Crystal  Symmetry  Functional  Remark  Result
HfGe₂/AlGaN₂(10-10) interface  -  ML-r2SCAN with HSE06 band edges  this method failed a lab check  barrier height Φ_Bp 2.60 eV
Zr4TaWTc4C5  Pmmn  ML-r²SCAN  -  bulk-to-shear modulus ratio 1.79
CdCr(SeO4)2  R-3  ML-r2SCAN+U  -  separation between the lowest conduction band and the next one of the same spin 1.13 eV
Cu₂Au₂B  No. 42  ML-r²SCAN  -  reflectance R(λ_dip) 50.5 %